ML-DFT-r2SCAN predicts that UCuGe [P-62m] has a maximum sphere-projected spin moment of 2.40 Bohr magnetons.

ML-DFT-r2SCAN predicts that hexagonal Ce₃Ga [P6₃/mmc, hexagonal] has a maximum sphere-projected spin moment of 1.01 Bohr magnetons.

ML-DFT-r2SCAN gives tetragonal In₂Ir₅Sn₅ [I4mm, tetragonal] a maximum sphere-projected spin moment of 0.30 Bohr magnetons.

ML-DFT-r2SCAN gives tetragonal IrLa₅Rh₂ [I4/mcm, tetragonal] a maximum sphere-projected spin moment of 0.13 Bohr magnetons.

ML-DFT-r2SCAN predicts that Nb2Al5V11Mo8 [Imm2] has a maximum sphere-projected spin moment of 0.52 Bohr magnetons.

ML-r²SCAN+rVV10 predicts that orthorhombic IO₂U [Cmcm, orthorhombic] has a maximum sphere-projected spin moment of 0.82 Bohr magnetons.

ML-DFT-r2SCAN gives tetragonal MnW₂ [I4/mmm, tetragonal] a maximum sphere-projected spin moment of 2.64 Bohr magnetons.

ML-r²SCAN+U gives trigonal Cu₄S₉V₂ [P-3c1, trigonal] a maximum sphere-projected spin moment of 0.99 Bohr magnetons.

ML-r²SCAN+U gives tetragonal CrGaNiO₄ [P4₁22, tetragonal] a maximum sphere-projected spin moment of 2.40 Bohr magnetons.

ML-r²SCAN+U gives MgMnTi2O6 [C2/c] a maximum sphere-projected spin moment of 4.23 Bohr magnetons.

ML-r²SCAN+U predicts that triclinic CeO₆Sr₂V [P-1, triclinic] has a maximum sphere-projected spin moment of 0.79 Bohr magnetons.

ML-r²SCAN+rVV10 gives tetragonal Cr₃Mo₂N₅Se₅ [P4₂nm, tetragonal] a maximum sphere-projected spin moment of 1.77 Bohr magnetons.

ML-r²SCAN+U gives Sm9Mn2Be32V3Pt6 [C2/m] (remark: 4f moments left out) a maximum sphere-projected spin moment of 3.20 Bohr magnetons.

ML-r²SCAN+U gives monoclinic Ir₃K₄Mn₄O₁₇ [C2/m, monoclinic] a maximum sphere-projected spin moment of 3.01 Bohr magnetons.

ML-DFT-r2SCAN gives Ti4Cr [Cm] a maximum sphere-projected spin moment of 2.45 Bohr magnetons.

ML-DFT-r2SCAN gives monoclinic Cr₂Ir₂Ta [C2/m, monoclinic] a maximum sphere-projected spin moment of 2.46 Bohr magnetons.

ML-DFT-r2SCAN predicts that hexagonal GeIrY [P-62m, hexagonal] has a maximum sphere-projected spin moment of 0.24 Bohr magnetons.

ML-DFT-r2SCAN gives cubic B₁₂Fe₄₂Ti₃V [Fm-3m, cubic] a maximum sphere-projected spin moment of 2.71 Bohr magnetons.

ML-DFT-r2SCAN predicts that Sr2Sc7Mn3P2N5O4 [I4/mmm] has a maximum sphere-projected spin moment of 3.31 Bohr magnetons.

ML-DFT-r2SCAN predicts that cubic C₁₀Eu [Im-3, cubic] has a maximum sphere-projected spin moment of 6.78 Bohr magnetons.

ML-DFT-r2SCAN predicts that orthorhombic Co₂Ge [Pbcm, orthorhombic] has a maximum sphere-projected spin moment of 1.47 Bohr magnetons.

ML-DFT-r2SCAN predicts that tetragonal Ba₃CuFN₂ [P4/mmm, tetragonal] has a maximum sphere-projected spin moment of 0.41 Bohr magnetons.

ML-r²SCAN+U+rVV10 gives trigonal Br₉Mg₂MnRb₃ [P-3m1, trigonal] a maximum sphere-projected spin moment of 4.55 Bohr magnetons.

ML-DFT-r2SCAN gives monoclinic Mg₂MnS₆Zr [P2₁/c, monoclinic] a maximum sphere-projected spin moment of 3.09 Bohr magnetons.